Surrogate-model predictions

{"formula": "zinc-blende InP", "case": "Cl(P) diffusing via V(P), q = -1", "xc": "surrogate r2SCAN", "migration energy [eV]": 2.28}
{"formula": "4H-SiC", "case": "Se_Si substitutional defect immediately neighbouring an interstitial N atom", "xc": "estimated HSE06", "remark": "shallow levels aren't counted", "ε(0/-1) above the valence band maximum [eV]": 2.53}
{"formula": "A-La2O3", "case": "complex of Mg replacing a La atom and a Nb atom occupying a La site", "xc": "estimated HSE06", "pair binding energy at total charge -2 [eV]": 0.09}
{"formula": "wurtzite GaN", "case": "complex of Be in place of one Ga atom and interstitial H", "xc": "surrogate HSE06", "complex binding energy with E_F at the valence band's top [eV]": 1.24}
{"formula": "germanium", "case": "single Al atom replacing Ge paired with the Ba-on-Ge substitution at nearest-neighbour distance", "xc": "ML-estimated HSE06", "remark": "shallow levels aren't counted", "+1/0 ionization level above the VBM [eV]": 0.23}
{"formula": "InGaZnO4", "sg": "P2/m", "case": "Si on O's site next to Y on In's site, an ordered alloy", "xc": "ML-estimated HSE06", "fixed-charge binding energy for Si_O(+6) + Y_In(0) → Si_O–Y_In(+6) [eV]": 0.3}
{"formula": "monoclinic HfO2", "case": "complex of silver on the hafnium site and fluorine replacing an oxygen atom", "xc": "surrogate HSE06", "binding energy with the Fermi level at the conduction band's bottom [eV]": 1.18}
{"formula": "Ta", "sg": "Im-3m", "case": "B_Ta with a neighbouring V_Ta, bcc", "xc": "estimated r2SCAN", "hopping barrier for long-range diffusion [eV]": 1.15}